Im-3m Mo(110) on F-43m BP(110) by ML-r2SCAN+rVV10 with HSE06 band edges (remark: this method failed a lab check) -> φBn 1.07 eV
Au (100) (Fm-3m)/Nb2O5 (001) (C2/c) Schottky contact by ML-r2SCAN+rVV10 with HSE06 band edges (remark: this method failed a lab check) -> φBn 0.32 eV
Pnma SrNbO3(101) on Cmc21 Bi2GeO5(100) by ML-r2SCAN+rVV10 with HSE06 band edges (remark: this method failed a lab check) -> φBn 0.53 eV
Pnma PtSi(101) on R3m GeTe(11-20) by ML-r2SCAN+rVV10 with HSE06 band edges (remark: this method failed a lab check) -> φBn 0.67 eV
Hf5Si3 (10-10) (P63/mcm)/InF3 (0001) (R-3c) Schottky contact by ML-r2SCAN+rVV10 with HSE06 band edges (remark: this method failed a lab check) -> φBn 0.09 eV
YGa2 (0001) (P6/mmm)/GaN (11-20) (P63mc) Schottky contact, fit 3 by ML-r2SCAN+rVV10 with HSE06 band edges (remark: this method failed a lab check) -> φBn 1.02 eV
P63/mmc Co(10-10) on Fm-3m KF(100) by ML-r2SCAN+rVV10 with HSE06 band edges (remark: this method failed a lab check) -> φBn 3.07 eV
CoSi (111) (P213)/CaF2 (110) (Fm-3m) Schottky contact by ML-r2SCAN+rVV10 with HSE06 band edges (remark: this method failed a lab check) -> φBn 3.40 eV
ZrTe (11-20) (P-6m2)/SrSnO3 (001) (Pnma) Schottky contact by ML-r2SCAN+rVV10 with HSE06 band edges (remark: this method failed a lab check) -> φBn -0.14 eV
Pm-3m TaIr3(110) on P213 RuSi(110) by ML-r2SCAN+rVV10 with HSE06 band edges (remark: this method failed a lab check) -> φBn 0.44 eV
LaRh (010) (Cmcm)/Sb2Te3 (0001) (R-3m) Schottky contact by ML-r2SCAN+rVV10 with HSE06 band edges (remark: this method failed a lab check) -> φBn -0.13 eV
Im-3m Nb(100) on Cmce BaB2Se6(001) by ML-r2SCAN+rVV10 with HSE06 band edges (remark: this method failed a lab check) -> φBn 1.16 eV